## HfZrGaC (P3̄m1, No. 164)
ML-DFT-r2SCAN results
lowest volume plasmon energy Ep: 17.3 eV

## Ti₄₂In₁₅Ge₇B (P4mm, No. 99)
ML-DFT-r2SCAN results
lowest volume plasmon energy Ep: 15.7 eV

## Ca₃Ag₄Al₄ (C2/m, No. 12)
ML-DFT-r2SCAN results
lowest volume plasmon energy Ep: 11.1 eV

## MgAg₄V (C2/m, No. 12)
ML-DFT-r2SCAN results
lowest volume plasmon energy Ep: 8.8 eV

## LaIr₅Ge₂ (Immm, No. 71)
ML-DFT-r2SCAN results
lowest volume plasmon energy Ep: 17.7 eV

## Ta₃Re₄ (P6₃/m, No. 176)
ML-DFT-r2SCAN results
lowest volume plasmon energy Ep: 20.2 eV

## Ir₃Ni₂Ge (Cmmm, No. 65)
ML-DFT-r2SCAN results
lowest volume plasmon energy Ep: 22.2 eV

## Zr₄IrC₂ (Cmcm, No. 63)
ML-DFT-r2SCAN results
lowest volume plasmon energy Ep: 16.6 eV

## Zr₄SnSi₃ (Pm, No. 6)
ML-DFT-r2SCAN results
lowest volume plasmon energy Ep: 17.5 eV

## Sc₂MoAg₂ (P4/mbm, No. 127)
ML-DFT-r2SCAN results
lowest volume plasmon energy Ep: 11.0 eV

## Ba₄MnAg₃Te₁₂ (Ibam, No. 72)
ML-r2SCAN+rVV10 results
lowest volume plasmon energy Ep: 13.3 eV

## Co₃Ga₂Ge (Pmma, No. 51)
ML-DFT-r2SCAN results
lowest volume plasmon energy Ep: 18.8 eV

## TaVCo2 (P4/mmm)
ML-DFT-r2SCAN results
lowest volume plasmon energy Ep: 18.2 eV

## CaPdGe₂ (Immm, No. 71)
ML-DFT-r2SCAN results
lowest volume plasmon energy Ep: 14.6 eV

## Y₂RuAl₃ (P6₃/mmc, No. 194)
ML-DFT-r2SCAN results
lowest volume plasmon energy Ep: 15.4 eV

## TbY₂Au₆ (Immm, No. 71)
ML-DFT-r2SCAN results
lowest volume plasmon energy Ep: 11.5 eV

## Mg2YZn4Si4 (Immm)
ML-DFT-r2SCAN results
lowest volume plasmon energy Ep: 14.9 eV

## Hf₃Cd₂Ga₉ (Immm, No. 71)
ML-DFT-r2SCAN results
lowest volume plasmon energy Ep: 14.6 eV

## Y₆Pd₂P (Immm, No. 71)
ML-DFT-r2SCAN results
lowest volume plasmon energy Ep: 12.6 eV

## BaNi₂Cu (P4/mmm, No. 123)
ML-DFT-r2SCAN results
lowest volume plasmon energy Ep: 7.8 eV

## BaFr₃Al₈ (P3m1, No. 156)
ML-DFT-r2SCAN results
lowest volume plasmon energy Ep: 10.3 eV

## Zr₄Ru₃Zn (Pmmm, No. 47)
ML-DFT-r2SCAN results
lowest volume plasmon energy Ep: 13.3 eV

## YHfMg2Ag7Te2 (P1)
ML-DFT-r2SCAN results
lowest volume plasmon energy Ep: 11.2 eV

## Zr₃Rh₂ (P3̄m1, No. 164)
ML-DFT-r2SCAN results
lowest volume plasmon energy Ep: 12.6 eV